Properties predicted by machine learning for materials that may not exist

La2Ni4CuB4 (C2/m) / ML-r2SCAN / plasma energy 2.5 eV
GeLu2O4 (R-3m), Ge diffusion via vacancies, ion charge: 2, path: the easiest / ML-HSE06 on a learned potential's paths / migration energy barrier 1.5 eV
(110)-oriented Ta11Cr4 surface (P4_2/mnm) / an ML model of the study of adsorption in HSE06+D4 (starting from r²SCAN's structures) / H adsorption energy (HSE06+D4) -1.3 eV
bilayer PbSe / ML-r²SCAN+rVV10 (remark: this method failed a lab check) / work of adhesion (Wad) 0.36 J/m^2
Pr3Hf9Rh2S24 (C2/m) / ML-r2SCAN / plasma energy 0.9 eV
LiGaHf2N4 (I-4), temperature: 300 / ML-r2SCAN / direction-averaged phonon thermal conductivity of the isotopically pure crystal at 300 K from the Boltzmann transport equation with r2SCAN 26 W/m·K
arsenopyrite FeAsS, Ru_S center / ML-r²SCAN with HSE06 band edges (remark: further charges may be stable) / ε(+/0) − Ev 0.6 eV
a-LaSiTaOx (La:Si:Ta = 63:19:18) / ML-r2SCAN (remark: a learned potential made the glass) / energy of formation -3.4 eV/atom